# Approximate values from a learned model (not simulated directly)

Task: estimate the ML-r2SCAN+rVV10 result for Co2IrS4 [C2/m, no. 12].
Answer: estimated VBM–CBM gap 0.0 eV

Q: What does ML-r2SCAN+rVV10 give for Cs5Sb2Br12 [C2/m, no. 12]?
A: The estimated VBM–CBM gap is 0.0 eV.

Task: estimate the ML-r2SCAN+rVV10 result for Ba2MgH6 [Cmce, no. 64].
Answer: estimated VBM–CBM gap 2.9 eV

Q: What does ML-r2SCAN+U give for C6H10CoO6 [C2/c, no. 15]?
A: The estimated VBM–CBM gap is 3.3 eV.